Surrogate-model predictions

ML-estimated r2SCAN+rVV10 run on PdCu3 (110) deposited on WO3 (001) (remark: this method failed a lab check: work of separation) finished: W_sep = 1.1 J/m²
ML-estimated r2SCAN+rVV10 run on Pm-3n Nb3Te(111) on I4/mcm W2B(101) finished: W_sep = 4.95 J/m²
ML-estimated r2SCAN+rVV10 run on Bi2TeO5 (100) deposited on WS2 (0001) finished: W_sep = 0.32 J/m²
ML-estimated r2SCAN+rVV10 run on NbO (110) deposited on YPd3 (110) finished: W_sep = 3.39 J/m²
ML-estimated r2SCAN+rVV10 run on t-HfO2 (001) deposited on In2O3 (100) finished: W_sep = 1.92 J/m²
ML-estimated r2SCAN+rVV10 run on P63/mmc AuSn(10-10) on Cmcm InPO4(010) (remark: this method failed a lab check: work of separation) finished: W_sep = 0.85 J/m²
ML-estimated r2SCAN+rVV10 run on I4/m Zr5Te4(110) on I4/mmm La2BiO2(101) finished: W_sep = 1.01 J/m²
ML-estimated r2SCAN+rVV10 run on Os (0001)–CaO (110) (rock salt type) interface (remark: this method failed a lab check: a work of adhesion's change between two substrates) finished: W_sep = 1.55 J/m²
ML-estimated r2SCAN+rVV10 run on ScPt3 (111) deposited on rhombohedral MoS2 (0001) (remark: this method failed a lab check: work of separation) finished: W_sep = 1.33 J/m²
ML-estimated r2SCAN+rVV10 run on Cu (001)–LaOBr (001) (matlockite type) interface (remark: this method failed a lab check: a work of adhesion's change between two substrates) finished: W_sep = 0.45 J/m²
ML-estimated r2SCAN+rVV10 run on Fm-3m PaN(100) on P42/mnm IrO2(110) finished: W_sep = 4.92 J/m²
ML-estimated r2SCAN+rVV10 run on Im-3m Ta(110) on Pm-3n V3Si(100) finished: W_sep = 4.61 J/m²